All results below come from a machine-learned surrogate that estimates what the named method would give; none is a calculation or measurement. Some random noise has been added.

For the interfacial work of separation for Rh(001)/Ga2O3(11-20) (corundum structure) with 6.5 atoms of N per square nanometre between film and substrate (remark: not checked against measurements), the estimated r2SCAN value is 0.3 J/m2.
Based on estimated r2SCAN, the separation energy per unit area (after relaxation, impurity kept on the side that minimizes the energy) for an overlayer of Mo(110) on Mo-ended Mo2B(001) (CuAl2 structure) with 4.9e14 H atoms per square centimetre at the buried interface (remark: not checked against measurements) is estimated at 4.47 J/m2.
For the interface between Cu(001) and HfSiO4(101) (zircon structure) containing 12.9 atoms/nm² of Cl (remark: not checked against measurements), estimated r2SCAN gives the work of separation (relaxed, with the impurity staying on whichever surface gives the lower energy) as 0.2 J/m².
Note that the estimated r2SCAN+rVV10 work of separation after relaxation for an overlayer of CuZn(110) on ZrN(001) (rock salt structure) with S at 3/4 monolayer coverage at the buried interface (remark: this method has passed no lab check, and failed one on pairs that react) is 1.47 J/m².
Within estimated r2SCAN, the relaxed work of adhesion for the TiAl(101)-on-polar orthorhombic hafnia-type ZrO2(210) interface carrying H at a coverage of 0.81 ML (remark: not checked against measurements) comes to 0.75 J/m2.
The estimated r2SCAN+rVV10 functional places the relaxed work of separation (impurity left on the energetically preferred surface) for a film of TiN(001) on MgO(110) (rock salt structure) with 0.38 ML of C at the interface (remark: this method failed a lab check: a work of adhesion's change between two substrates) at 1.39 J/m².
Property: relaxed work of separation (impurity left on the energetically preferred surface); system: a layer of Rh(111) on a substrate of wurtzite-type ZnO(10-10) with a sheet density of 7.0e14 O atoms per cm² sandwiched between them (remark: this method failed a lab check: a work of adhesion's change between two substrates); estimated r2SCAN+rVV10 value: 0.8 J/m².
The estimated r2SCAN work of separation for Cu(001) deposited over 0.59 ML of B on Ta3N5(110) (pseudobrookite structure) (remark: not checked against measurements) is about 1.0 J/m2.
Based on estimated r2SCAN+rVV10, the work of adhesion (energy per area to part the interface into relaxed surfaces, leaving the impurity where the energy is lower) for a film of K(110) on Ta-ended TaN(0001) (tungsten carbide structure) with 12.6 S atoms per square nanometre at the interface (remark: this method has passed no lab check, and failed one on pairs that react) is estimated at 1.26 J/m².
Going by estimated r2SCAN, the work of separation (relaxed separated slabs minus the joined interface, per unit area, with the impurity on its preferred side) for Au(111) on RuO2(110) (rutile structure) with 6.0 Cl atoms per square nanometre trapped beneath the film (remark: not checked against measurements) should be 0.5 J/m2.
We consider the V(110)/YOF(0001) (rhombohedral oxyfluoride structure) stack with N at a dose of 2.0e14 cm^-2 between the layers (remark: not checked against measurements), for which the estimated r2SCAN work of separation (relaxed separated slabs minus the joined interface, per unit area, with the impurity on its preferred side) is 0.6 J/m².
